Calculated results with some random noise added

monoclinic hafnium oxide in P2_1/c, #14, In-for-Hf substitution neighboring an O monovacancy (In_Hf–V_O) by approximate HSE06 → binding energy (positive if they attract) (between neutral defects) 3.89 eV
wurtzite GaN in P63mc, B on Ga's site next to S on N's site by approximate HSE06 → binding energy (positive if they attract) (Fermi level at the conduction band's bottom) 0.84 eV
diamond cubic Si in Fd-3m, S on Si's site next to S on Si's site by approximate HSE06 → binding energy (positive if they attract) (between neutral defects) 2.38 eV
alpha-alumina, Ca-for-Al substitution neighboring a F-for-O substitution (Ca_Al–F_O) by approximate HSE06 → binding energy (positive if they attract) (Ca_Al(-1) + F_O(-1) → Ca_Al–F_O(-2)) 0.5 eV